ML estimates for real and hypothetical materials

The Mo_N + N_Mo antisite pair in GdMo4N2 (space group Pnnm, No. 58) (charge: 0) was studied in ML-DFT (r2SCAN), where its formation energy of a close antisite pair equals 6.69 eV. the a-HfO2–crystalline Ir3Ni interface, interfacial oxygen 4.5 nm⁻² was studied in ML-DFT (r2SCAN) (remark: a learned potential made the glass), where its unrelaxed work of separation equals 1.76 J/m2. Within ML-DFT (r2SCAN), the a-ZrO2–AuMn interface, interfacial oxygen 2 nm⁻² (remark: a learned potential made the glass; this method failed a lab check) is found to have an effective workfunction Φ_eff of 4.75 eV. Within ML-DFT (r2SCAN), Mg5AuIn4 (space group P4/mmm, No. 123) is found to have an ω_p of 8.51 eV. boron silicon strontium oxide glass (B0.49Si0.47Sr0.04O1.715) was studied in ML-r2SCAN+rVV10 (remark: a learned potential made the glass), where its mass density (ρ) equals 2.15 g/cm3. Sc4Cu3WSe6 (space group P2221) was studied in ML-DFT (r2SCAN), where its predicted band-gap energy equals 0.00 eV. Within ML-r2SCAN+rVV10, Ca3NiO (space group R3m) is found to have an ω_p of 2.72 eV. Within ML-r2SCAN+rVV10 with HSE06 band edges, the Co(0001)/ML MoSi2N4 junction (remark: this method failed a lab check) is found to have an n-type Schottky barrier height of 0.40 eV. Within ML-DFT (r2SCAN), MnCu3Si8Sb3P9 (space group P4mm, No. 99) is found to have a predicted band-gap energy of 0.00 eV. Within ML-r2SCAN+rVV10, Bi2RuO5 (space group R-3m, No. 166) is found to have a formation energy from the elements of -1.15 eV/atom. Bi2MnZrO6(01-15) surface (space group R3, No. 146) was studied in ML-r2SCAN+U, where its surface energy per unit area equals 0.82 J/m2. Within ML-r2SCAN with HSE06 band edges, Rh on Zn's site in BaZn2P2 (space group P-3m1) (remark: further charges may be stable) is found to have a (1+/0) defect level above the top of the valence band of 0.29 eV. zirconium strontium niobium oxide glass (Zr0.75Sr0.18Nb0.07O1.855) was studied in ML-DFT (r2SCAN) (remark: a learned potential made the glass), where its static k value equals 21.2. Within ML-r2SCAN with HSE06 band edges, a Pt3In contact to GaP(001) (remark: this method failed a lab check) is found to have an n-type Schottky barrier height of 1.32 eV. SiSeN2F14 (space group P1, No. 1) was studied in ML-hybrid DFT (HSE06), where its predicted band-gap energy equals 6.32 eV. Li2PaNpN4 (space group I-4m2, No. 119) was studied in ML-DFT (r2SCAN), where its formation energy from the elements equals -1.42 eV/atom. cubic GaN(110) with a BaZnF4(110) overlayer was studied in ML-r2SCAN+rVV10 with HSE06 band edges, where its valence band discontinuity ΔE_v (positive if higher in BaZnF4) equals -2.79 eV. Within ML-DFT (r2SCAN), Ti7Cd8PbO24 (space group C2/c, No. 15) (temperature: 300) is found to have an average lattice thermal conductivity κ_L at 300 K without isotope scattering (Boltzmann transport equation, r2SCAN) of 2.43 W/m·K. Within an ML model of a dielectric-dependent hybrid+SOC, β-Al1.5In0.5O3/β-In0.5Ga1.5O3 on β-Ga2O3(−201) (remark: this method failed a lab check) is found to have a conduction band discontinuity ΔE_c (positive if higher in β-In0.5Ga1.5O3) of -1.16 eV. Within ML-r2SCAN+rVV10, Cs2Pu2ZrS6 (space group C2/m, No. 12) (300 K) is found to have an isotopically pure κ_ph of 1.77 W/m·K. Within ML-r2SCAN on a learned potential's paths, v_Gd migration in Gd3VO7 (space group C222_1, No. 20) (ion charge: 3, path: the easiest) is found to have an activation barrier for hopping of 2.16 eV. The Sb_Hg + Hg_Sb antisite pair in HgSb4S8 (space group C2/c, No. 15) (charge: 0) was studied in ML-DFT (r2SCAN), where its formation energy of a close antisite pair equals 0.94 eV. MoBTe (space group P-3m1, No. 164) was studied in ML-DFT (r2SCAN), where its predicted band-gap energy equals 0.00 eV. Within ML-r2SCAN+rVV10, Li2Tl3Zn3AgTe4S2 (space group I-4m2, No. 119) is found to have an effective hole mass of 0.50 m_e.